The following values are all machine-learning estimates of the named functional's results, rather than calculations or measurements. Some random noise has been added.

Our estimated r2SCAN meta-GGA estimate of the best-site segregation energy for the beryllium-on-Si substitution where Zr₅Ge₃ (Mn5Si3 type) meets Si (001) (remark: an idealized interface) is -2.02 eV.
Evaluating the segregation energy for a single tungsten interstitial placed at the TaNi₂Ga (relaxed from COD 1522471)-on-Si (110) interface (remark: an idealized interface) with estimated r2SCAN meta-GGA gives -2.9 eV.
The estimated r2SCAN meta-GGA prediction for the minimum segregation energy (interface minus semiconductor interior, at the most favourable site) of sodium at an interstitial site placed at the Zr₀.₇La₀.₃O₁.₈₅-on-Si (001) interface (remark: an idealized interface; a learned potential made the glass) is about -2.6 eV.
Result for chlorine at an interstitial site at the Ni₃Ge (Cu3Au type)/Si (001) interface (remark: an idealized interface), estimated r2SCAN meta-GGA level, interface segregation energy: -3.3 eV.
As for an interstitial boron atom in the interfacial region of Sb/SiGe (001) (remark: an idealized interface), the interfacial segregation energy with estimated r2SCAN meta-GGA comes out at about -2.9 eV.
Result for one zirconium atom in an interstitial position at the Si (111) face beneath a layer of AgZn (remark: an idealized interface), estimated r2SCAN meta-GGA level, bulk-to-interface transfer energy (dopant energy at the best interface site minus that in the semiconductor): about -2.1 eV.
In the estimated r2SCAN meta-GGA description of an extra cobalt atom between lattice sites at the Sr₅Si₃/SiGe (001) interface (remark: an idealized interface), the interface segregation energy (lowest-energy interface site minus semiconductor bulk site) is about -1.30 eV.
Here the segregation energy (dopant energy at the best interface site minus that inside the semiconductor) for the LaGa₂/Si (001) interface with one manganese atom in an interstitial position (remark: an idealized interface) is given by estimated r2SCAN meta-GGA as -1.96 eV.
According to estimated r2SCAN meta-GGA, the interface segregation energy for magnesium at a site normally held by Ge at the buried interface of Li (bcc)-covered Ge (110) (remark: an idealized interface) equals -1.6 eV.
If you need the bulk-to-interface segregation energy for the Mn_i defect at the buried interface of TiPt₃-covered Si (111) (remark: an idealized interface), estimated r2SCAN meta-GGA gives about -1.8 eV.
For a system consisting of the TiₓSi₁₋ₓO₂ (x = 0.8)/SiGe (001) heterointerface hosting a single nickel interstitial (remark: an idealized interface; a learned potential made the glass), the estimated r2SCAN meta-GGA interface segregation energy is -0.2 eV.
With the estimated r2SCAN meta-GGA functional, the segregation energy per dopant atom for one fluorine atom in an interstitial position at the buried interface of VN (rock salt)-covered Si (111) (remark: an idealized interface) works out to -0.7 eV.
The segregation energy (final minus initial energy as the dopant leaves the semiconductor interior for the best interface site) that estimated r2SCAN meta-GGA assigns to an interstitial zinc atom at the interface that Si (111) forms with TiAl (L10) (remark: an idealized interface) is -1.7 eV.
Estimated r2SCAN meta-GGA puts the interface segregation energy (referenced to the dopant inside the semiconductor, negative if the best interface site attracts it) for the La/Ge (001) heterointerface hosting a single aluminum interstitial (remark: an idealized interface) at -3.3 eV.
The estimated r2SCAN meta-GGA functional places the segregation energy per atom (most stable interface position minus a position inside the semiconductor) for WB on Si (001) with aluminum at a site normally held by Si at the interface (remark: an idealized interface) at about -1.4 eV.
Here the segregation energy (best interface site versus semiconductor bulk, negative values favour pile-up) for the C_i defect at the junction of Yb₃Ge₅ and Ge (111) (remark: an idealized interface) is given by estimated r2SCAN meta-GGA as -2.4 eV.
